Neural-network predictions.

With ML-r2SCAN+rVV10, we obtain for Mn(SH)Br in Pmn21 an effective mass of holes of 1.84 m0.
With ML-r2SCAN meta-GGA, we obtain for Na1 Ni1 O9 V3 in No. 50 an effective mass of holes of 6.8 m0.
With ML-r2SCAN meta-GGA, we obtain for Ag2 Cs1 I3 in No. 4 an effective mass of holes of 1.75 m0.
With ML-r2SCAN, averaged at 300 K, over all directions, we obtain for CdSeS3 in P21/m an average effective mass of holes of 1.02 m0.
With ML-r2SCAN+rVV10, we obtain for SrCaZnP2 in Cmc21 an effective mass of holes of 0.45 m0.
With ML-r2SCAN+rVV10, we obtain for C15H12N2O2 in Ccc2 an effective mass of holes of 7.8 m0.
Calculations on N12 Si2 Ti1 Zr6 in No. 11 with ML-r2SCAN meta-GGA yield an effective mass of holes of 1.06 m0.
With ML-r2SCAN meta-GGA, we obtain for Fr2 O12 Te3 Ti1 in No. 166 an effective mass of holes of 2.89 m0.
Calculations on K1 Nb1 Te2 in No. 8 with ML-r2SCAN+rVV10 yield an effective mass of holes of 1.33 m0.
Calculations on As1 O6 Ta1 Ti1 in No. 102 with ML-r2SCAN+U yield an effective mass of holes of 1.64 m0.
With ML-r2SCAN meta-GGA, we obtain for Lu3Ta3SbPtAuO18 in I-4m2 an effective mass of holes of 3.6 m0.
Calculations on Nb1 O14 Sc3 Si2 Sr3 in No. 150 with ML-r2SCAN+U yield an effective mass of holes of 5.6 m0.
With ML-r2SCAN+rVV10, we obtain for Br6 H2 Pu1 in No. 15 an effective mass of holes of 5.1 m0.
Calculations on Ca2 F7 Sn1 in No. 12 with ML-r2SCAN meta-GGA yield an effective mass of holes of 11.2 m0.
Calculations on C$_{7}$H$_{5}$Br$_{2}$NO$_{2}$ in No. 123 with ML-r2SCAN+rVV10 yield an effective mass of holes of 4.1 m0.
Calculations on Au2 Ca3 F16 Pb2 in No. 215 with ML-r2SCAN meta-GGA yield an effective mass of holes of 11.4 m0.